Properties predicted by machine learning for known or invented materials

[ML-r²SCAN with HSE06's shift] amorphous Ca73Si19Cu8 oxynitride with 17% N (remark: a learned potential made the glass; this method failed a lab check): predicted Tauc gap = 3.72 eV
[ML-r²SCAN and r²SCAN+rVV10] DyInBr3Cl3 (P21/m): electronic permittivity = 3.28
[ML-PBEsol] MgHfB4 (P6/mmm): resistivity at 300 K = 9.0 μΩ cm
[ML-r²SCAN] Mo(I) alloy at 450 K: free energy of segregation to grain boundaries = -1.77 eV
[ML-r²SCAN+rVV10 with HSE06 band edges] interface between Sn (100) and Ta2O5 (100): electron barrier = 0.47 eV
[ML-r²SCAN] MgV2Ag8Au9 (Pmm2): predicted band gap = 0.00 eV
[ML-r²SCAN] Zr5MgCo4(1 0 3) slab (P4/mmm): work function = 3.76 eV
[ML-r²SCAN+rVV10] bilayer TaPd2Te2 (remark: this method failed a lab check): work of separation = 0.374 J/m²